Crystal; Theory; Remark; E-modulus [GPa]
amorphous Ta69Sc25Hf6 oxide; ML-r2SCAN+rVV10; a learned potential made the glass; 104
HfO2-ZrO2-Al2O3-La2O3 glass (molar ratio 44.8:33.9:13.3:7.9); ML-r2SCAN+rVV10; a learned potential made the glass; 132
Si0.86Zr0.14O1.85N0.1 glass; ML-r2SCAN+rVV10; a learned potential made the glass; 74
Si0.6B0.34Al0.06O0.79N0.67 glass; ML-r2SCAN+rVV10; a learned potential made the glass; 121